compound & symmetry & case & theory & result \\
\hline
Ba$_2$ThS$_6$ & P4$_2$/nmc, No. 137 & - & ML-r2SCAN+rVV10 & estimated least direct gap 1.9 eV \\
RbTlAg$_2$F$_4$ & I222, No. 23 & - & ML-r2SCAN+rVV10 & electron mass (along c) 1.2 m_e \\
PtIr$_4$CuSn$_2$ & P4/mmm, No. 123 & - & ML-r2SCAN & highest plasma frequency 5.2 eV \\
SrSiP$_2$ & P4$_1$2$_1$2, No. 92 & - & ML-r2SCANh & density 3.2 g/cm³ \\
Sr3Tl5 & Cmcm & - & ML-r2SCAN & cohesive energy with spin-orbit coupling 2.2 eV/atom \\
Ni$_2$NbAl & Fm$\bar{3}$m, No. 225 & - & ML-r2SCAN & mean interband ε2 from 800 to 2500 nm 27 \\
Zn$_3$Ga$_2$SeS$_5$ & R3, No. 146 & - & ML-r2SCAN+rVV10 & density 4.1 g/cm³ \\
Sr$_2$Ni$_5$Au$_5$ & Pmmn, No. 59 & - & ML-r2SCAN & Young's modulus 121 GPa \\
Hf$_2$Ni$_2$InBi & I$\bar{4}$2d, No. 122 & - & ML-r2SCAN & r2SCAN gap without the coupling 0.4 eV \\
Li$_2$MnSnI$_6$ & R3, No. 146 & - & ML-r2SCAN+U & estimated band gap with spin-orbit coupling 2.5 eV \\
ZnAlPS(010) slab & Pmn2$_1$, No. 31 & from the bulk band edges & ML-r2SCAN & electron affinity 3.3 eV \\
PtAl$_4$ & Cmmm, No. 65 & - & ML-r2SCAN & states at Fermi level 0.29 per eV per atom \\